Rough figures, taken from calculations and perturbed at random

| Formula | Space group | Case | Functional | Result |
|---|---|---|---|---|
| wurtzite AlN | P63mc | O_N-Zr_Al pair | approximate HSE06 | E_B (neutral) 1.55 eV |
| 4H-SiC | - | diffusing Hf interstitials in the +4 charge state | approximate HSE06 | activation energy for migration (within the (0 0 1) plane) 2.09 eV |
| θ-Al2O3 | - | single N atom replacing O immediately neighbouring the O vacancy | approximate HSE06 | fixed-charge binding energy for N_O(+1) + v_O(+2) → N_O–v_O(+3) -1.18 eV |
| MgO | Fm-3m | single N atom replacing O and F at a site normally held by O on neighbouring sites | approximate HSE06 | ε(+1/0) above the valence band maximum 1.89 eV |
| monoclinic HfO2 | - | Ti occupying one Hf site with a single Y atom replacing Hf as its nearest neighbour | approximate HSE06 | transition level above valence band (-1/-2) 4.31 eV |
| baddeleyite (ZrO2) | - | Hf on Zr's site next to La on Zr's site | approximate HSE06 | binding energy (positive if they attract) (Fermi level at mid-gap) 0.12 eV |
| bixbyite In2O3 | - | Ti_In substitution next to substitutional zinc on the indium sublattice | approximate HSE06 | binding energy (positive if they attract) (Ti_In(+1) + Zn_In(-1) → Ti_In–Zn_In(0)) 0.93 eV |
| diamond cubic Si | Fd-3m | germanium atom occupying a silicon site paired with zinc substituting for silicon | approximate HSE06 | defect-pair binding energy for Ge_Si(0) + Zn_Si(+1) → Ge_Si–Zn_Si(+1) 0 eV |